Read every value below as a machine-learned estimate of what the stated method would give, not as a calculation or measurement. Some random noise has been added.

For the binding energy (positive if they attract) (between neutral defects) of the Sc_i-Mg_Cd associate in cadmium telluride, estimated HSE06 yields about 0.75 eV.
With estimated r²SCAN, the relaxed interfacial work of separation for Ta(110) bonded to ZrO<sub>2</sub>(101) (tetragonal zirconia type) with an amount of B equivalent to 0.44 ML in between (remark: not checked against measurements) is 2.0 J/m2.
Checked the estimated HSE06 interstitial-to-cluster binding energy for diamond cubic Si (Fd-3m) containing an interstitial Ti atom attached to the Te2V cluster (remark: all defects neutral) and got about 1.7 eV.
Density functional theory with estimated r²SCAN+rVV10 puts the work of separation (relaxed separated slabs minus the joined interface, per unit area, with the impurity on its preferred side) for scheelite-type BaWO<sub>4</sub>(001) coated with In(101), with H impurities at 4.8e14 cm⁻² at the boundary (remark: this method failed a lab check: a work of adhesion's change between two substrates) at about 0.3 J/m2.
The estimated r²SCAN prediction for the interfacial segregation energy of a single Ga atom replacing Ge located at the Ge(111)/Hf<sub>5</sub>Ge<sub>3</sub> (Mn5Si3 type) boundary (remark: an idealized interface) is -0.7 eV.
Estimated r²SCAN+rVV10 work of separation after relaxation for the Pb(111)/ZrO<sub>2</sub>(-111) (baddeleyite type) interface with N at a dose of 2.3e14 cm^-2 (remark: this method failed a lab check: a work of adhesion's change between two substrates): about 0.6 J/m2.
The entry for Li on Ge's site next to interstitial Au in diamond-cubic Ge (Fd-3m) records the estimated HSE06 pairing energy for neutral pair from neutral constituents (energy cost of separating the pair) as 3.2 eV.
Result for the complex formed when the Mo_i defect joins the vacancy-dopant cluster Al4V in diamond-cubic Ge (Fd-3m, cubic), estimated HSE06 level, trapping energy (energy released when the neutral cluster binds one more neutral interstitial): about 2.6 eV.
Here the minimum segregation energy (interface minus semiconductor interior, at the most favourable site) for Bi on the Si sublattice at the interface of a-In<sub>0.9</sub>P<sub>0.1</sub>O<sub>1.6</sub> on Si(100) (remark: an idealized interface; a learned potential made the glass) is given by estimated r²SCAN as -0.3 eV.
In this work, the segregation energy for the Ca (fcc)/Si(111) heterointerface hosting substitutional P on the Si site (remark: an idealized interface) at the estimated r²SCAN level is -1.3 eV.
The table lists the estimated r²SCAN dopant segregation energy for an interstitial Sc atom at the boundary between Ge(110) and a film of Hf (remark: an idealized interface) as about -2.3 eV.
Estimated r²SCAN+rVV10 predicts the relaxed separation energy per unit area for the Bi(0001)/monoclinic tungsten trioxide-type WO<sub>3</sub>(001) interface after the addition of O at 6.5 atoms per nm² (remark: this method failed a lab check: a work of adhesion's change between two substrates) to be about 0.4 J/m2.
With estimated r²SCAN, the relaxed separation work (lower of the values for leaving the impurity on the film or on the substrate) for a film of TiN(001) on SiO<sub>2</sub>(0001) (quartz type) with N at an areal density of 10.7 nm^-2 at the interface (remark: not checked against measurements) is 0.0 J/m2.
The estimated HSE06 functional places the binding energy (positive if they attract) (between neutral defects) for a vacancy of O next to Re on Zn's site in wurtzite ZnO (P63mc) at 0.9 eV.
With exchange and correlation described by estimated r²SCAN, the solute segregation energy (energy with the dopant at its preferred interface site less that with it in the semiconductor) for the Ru_i defect at the Si(111) face beneath a layer of CuAl (relaxed from COD 9017528) (remark: an idealized interface) is -2.7 eV.
In estimated r²SCAN+rVV10, the relaxed work of adhesion associated with the interface between NiAl(110) and N-ended TaN(10-12) (tungsten carbide type) containing 8.0e14 O atoms per square centimetre (remark: this method has passed no lab check, and failed one on pairs that react) is 1.5 J/m2.
The value we adopt for the estimated r²SCAN segregation energy of the C interstitial at the boundary between Si(100) and a film of Ni<sub>3</sub>Sb (remark: an idealized interface) is -2.17 eV.
